{"compound": "orthorhombic Ca3BeO4", "space_group": "Pmn21", "system": "O self-interstitial (O_i)", "method": "ML-HSE", "remark": "further charges may be stable", "E(0/+) - E_VBM [eV]": 0.48}